ML-r²SCAN+rVV10 gives RbZr3Nb2PSe17 (C2/c) a mean electron mass of 2.09 electron masses.